These calculated values have been blurred a little, so none is exact

Calculations on a nearest-neighbor pair of Sr on the Hf site and F replacing an O atom in HfO2 (Pca21) with approximate HSE06 (remark: the host may rearrange around F_O–Sr_Hf(+1)) yield a binding energy of the complex formed via F_O(+1) + Sr_Hf(0) → F_O–Sr_Hf(+1) of 0.25 eV.
Calculations on a nearest-neighbor pair of the Si vacancy and B at a C site in 4H-SiC with approximate HSE06 (remark: B_C–v_Si can rearrange into a lower defect; v_Si(-4) may not be converged; v_Si can rearrange into a lower defect) yield a binding energy evaluated at the conduction band's bottom of -0.64 eV.